Neural-network predictions for possibly hypothetical materials (not calculations)

Within ML-r²SCAN + SOC, C₉H₁₃N₃O₄ [P1̄] is found to have a valence-band spin splitting of 0.00 meV. Within ML-r²SCAN + SOC, CsKBeI₄ [P2₁/m] is found to have a valence-band spin splitting of 0.00 meV. FrOF [Pmmn] was studied in ML-r²SCAN + SOC, where its valence-band spin splitting equals 0.00 meV. Ca2MgAl2Ge3O12 [P-1] was studied in ML-r²SCAN + SOC, where its valence-band spin splitting equals 0.00 meV. RbSrTiNbO₆ [Cm] was studied in ML-r²SCAN + SOC, where its valence-band spin splitting equals 0.03 meV. Within ML-r²SCAN + SOC, BaSr3Sb2F2 [P-1] is found to have a valence-band spin splitting of 0.00 meV. ordered Cs₀.₅Na₁.₅S [Cm] was studied in ML-r²SCAN + SOC, where its valence-band spin splitting equals 0.03 meV. Within ML-r²SCAN + SOC, TlLiCa2Br6 [R3] is found to have a valence-band spin splitting of 17.56 meV. Na₂PdSbBr₆ [I4/mmm] was studied in ML-r²SCAN + SOC, where its valence-band spin splitting equals 0.00 meV. MgAu₂F₈ [P2₁/c] was studied in ML-r²SCAN + SOC, where its valence-band spin splitting equals 0.00 meV. Within ML-r²SCAN + SOC, CaZn2S3 [P-3m1] is found to have a valence-band spin splitting of 0.00 meV. Within ML-r²SCAN + SOC, CaH₁₃C₉N₁₅ [R3m] is found to have a valence-band spin splitting of 0.00 meV. LiAt [P63mc] was studied in ML-r²SCAN + SOC, where its valence-band spin splitting equals 0.01 meV. Cs6BaBr8 [Fm-3m] was studied in ML-r²SCAN + SOC, where its valence-band spin splitting equals 0.00 meV. Within ML-r²SCAN + SOC, AgY₂O₃F [P2₁/m] is found to have a valence-band spin splitting of 0.00 meV. Within ML-r²SCAN + SOC, C₆H₂₀N₂S₆ [Pbca] is found to have a valence-band spin splitting of 0.00 meV.